1. cubic TiN(100) contact to pyrochlore Gd2Ti2O7(110): ML-r²SCAN+rVV10 with HSE06 band edges (remark: this method failed a lab check; 4f levels left out) electron barrier 0.47 eV
2. hexagonal MgB2(10-11) contact to cubic CsPbF3(110): ML-r²SCAN+rVV10 with HSE06 band edges (remark: this method failed a lab check) electron barrier 1.12 eV
3. delafossite PtCoO2(0001) contact to orthorhombic CaH2(001), lattice match 3: ML-r²SCAN+rVV10 with HSE06 band edges (remark: this method failed a lab check) electron barrier 1.01 eV
4. fcc Cu(111) contact to orthorhombic CuSbS2(100): ML-r²SCAN+rVV10 with HSE06 band edges (remark: this method failed a lab check) electron barrier 0.71 eV
5. hexagonal TaSi2(0001) contact to tetragonal Cu2WS4(001): ML-r²SCAN+rVV10 with HSE06 band edges (remark: this method failed a lab check) electron barrier 0.64 eV
6. P42/mnm CoGa3(111) on P63mc AlN(0001)A: ML-r²SCAN+rVV10 with HSE06 band edges (remark: this method failed a lab check) electron barrier 2.70 eV
7. P-62m TaN(10-10) on P-4m2 InGaSb2(100) [zincblende (110)]: ML-r²SCAN+rVV10 with HSE06 band edges (remark: this method failed a lab check) electron barrier -0.05 eV
8. hexagonal Ru(10-11) contact to tetragonal Bi2O2Te(101): ML-r²SCAN+rVV10 with HSE06 band edges (remark: this method failed a lab check) electron barrier -0.57 eV
9. Pm-3m ZrRu(100) on P213 FeSi(100): ML-r²SCAN+rVV10 with HSE06 band edges (remark: this method failed a lab check) electron barrier 0.83 eV
10. hexagonal Re(0001) contact to rhombohedral RbSmSe2(0001): ML-r²SCAN+rVV10 with HSE06 band edges (remark: this method failed a lab check; 4f levels left out) electron barrier 2.55 eV
11. fcc Au(111) contact to orthorhombic AlTaO4(010): ML-r²SCAN+rVV10 with HSE06 band edges (remark: this method failed a lab check) electron barrier 2.25 eV
12. α2-Ti3Al(0001) contact to cubic ScF3(110): ML-r²SCAN+rVV10 with HSE06 band edges (remark: this method failed a lab check) electron barrier 1.78 eV
13. R-3m Sb(0001) on Fm-3m MgS(100): ML-r²SCAN+rVV10 with HSE06 band edges (remark: this method failed a lab check) electron barrier 2.24 eV
14. hexagonal Ti2AlC(0001) contact to monoclinic As2Te3(001): ML-r²SCAN+rVV10 with HSE06 band edges (remark: this method failed a lab check) electron barrier 0.05 eV
15. monoclinic Co2Al9(101) contact to SiO2(100) (I-42d), lattice match 2: ML-r²SCAN+rVV10 with HSE06 band edges (remark: this method failed a lab check) electron barrier 2.76 eV
16. Pm-3m ScPt(110) on Fd-3m ZnCr2O4(100): ML-r²SCAN+rVV10 with HSE06 band edges (remark: this method failed a lab check) electron barrier 1.97 eV
17. P63/mmc Zr(0001) on F-43m CdTe(110): ML-r²SCAN+rVV10 with HSE06 band edges (remark: this method failed a lab check) electron barrier -0.10 eV
18. cubic Laves phase PrPt2(110) contact to rhombohedral ZnTiO3(0001): ML-r²SCAN+rVV10 with HSE06 band edges (remark: this method failed a lab check; 4f levels left out) electron barrier 0.80 eV
19. P63/mmc Mg(10-10) on Fm-3m NaH(100): ML-r²SCAN+rVV10 with HSE06 band edges (remark: this method failed a lab check) electron barrier 1.69 eV
20. hexagonal TaB2(0001) contact to cubic BeSe(110): ML-r²SCAN+rVV10 with HSE06 band edges (remark: this method failed a lab check) electron barrier 1.05 eV
21. fcc Au(110) contact to cubic CsPbCl3(100): ML-r²SCAN+rVV10 with HSE06 band edges (remark: this method failed a lab check) electron barrier 0.99 eV
22. L12 NbIr3(100) contact to cubic Bi2Sn2O7(110): ML-r²SCAN+rVV10 with HSE06 band edges (remark: this method failed a lab check) electron barrier 0.91 eV
23. fcc Al(100) contact to tetragonal Zr3GeO8(103): ML-r²SCAN+rVV10 with HSE06 band edges (remark: this method failed a lab check) electron barrier 1.28 eV
24. Fm-3m Ag(100) on Pnma SrCO3(100): ML-r²SCAN+rVV10 with HSE06 band edges (remark: this method failed a lab check) electron barrier 2.77 eV
25. fcc Au(111) contact to monoclinic VS4(010): ML-r²SCAN+rVV10 with HSE06 band edges (remark: this method failed a lab check) electron barrier 0.86 eV
26. fcc Pd(100) contact to cubic PbSe(100): ML-r²SCAN+rVV10 with HSE06 band edges (remark: this method failed a lab check) electron barrier 0.00 eV
27. Fm-3m Au(110) on F-43m GaSb(110): ML-r²SCAN+rVV10 with HSE06 band edges (remark: this method failed a lab check) electron barrier 0.53 eV
28. MAX-phase Ti2AlN(0001) contact to cubic RuSi(110): ML-r²SCAN+rVV10 with HSE06 band edges (remark: this method failed a lab check) electron barrier 0.44 eV
29. cubic ScSe(100) contact to zircon-type GdVO4(100): ML-r²SCAN+rVV10 with HSE06 band edges (remark: this method failed a lab check; 4f levels left out) electron barrier 0.36 eV
30. P4/mmm TiAl(101) on Cm B4C(010): ML-r²SCAN+rVV10 with HSE06 band edges (remark: this method failed a lab check) electron barrier 2.18 eV
31. orthorhombic IrSi(010) contact to monoclinic HfSe3(101): ML-r²SCAN+rVV10 with HSE06 band edges (remark: this method failed a lab check) electron barrier 0.69 eV
32. rutile IrO2(100) contact to tetragonal Si3Ge(210) [diamond structure (310)]: ML-r²SCAN+rVV10 with HSE06 band edges (remark: this method failed a lab check) electron barrier 0.63 eV